ML estimates for known or invented materials.

## Y3Ir5Pd in #99
ML-DFT (r2SCAN) results
ε″ (interband, 0.5 eV): 81

## Ir2TiB in #63
ML-DFT (r2SCAN) results
ε″ (interband, 0.5 eV): 18.2

## GaCu9Te3As4 in P-1
ML-DFT (r2SCAN) results
ε″ (interband, 0.5 eV): 63

## MgZrMo in P4/nmm
ML-DFT (r2SCAN) results
ε″ (interband, 0.5 eV): 65

## AlRuPtTi in #216
ML-DFT (r2SCAN) results
ε″ (interband, 0.5 eV): 26.6

## Sr2NiPt3Sb4 in #115
ML-DFT (r2SCAN) results
ε″ (interband, 0.5 eV): 59

## YIrTa4 in #63
ML-DFT (r2SCAN) results
ε″ (interband, 0.5 eV): 83

## PdPS in #29
ML-DFT (r2SCAN) results
ε″ (interband, 0.5 eV): 42.2

## YIr2Bi in #59
ML-DFT (r2SCAN) results
ε″ (interband, 0.5 eV): 54

## Ti2MnRh3 in #33
ML-DFT (r2SCAN) results
ε″ (interband, 0.5 eV): 58

## MgMn4S8 in C2/m
ML-DFT (r2SCAN) results
ε″ (interband, 0.5 eV): 11.1

## BaCa16La7Rh16 in I4/m
ML-DFT (r2SCAN) results
ε″ (interband, 0.5 eV): 51

## Ti5Ga6Cu5Si4 in R3m
ML-DFT (r2SCAN) results
ε″ (interband, 0.5 eV): 43.7

## Ca2Zn3Al6 in #189
ML-DFT (r2SCAN) results
ε″ (interband, 0.5 eV): 37.6

## RePd9Fe2 in #123
ML-DFT (r2SCAN) results
ε″ (interband, 0.5 eV): 76

## TiTaNbMo in #44
ML-DFT (r2SCAN) results
ε″ (interband, 0.5 eV): 111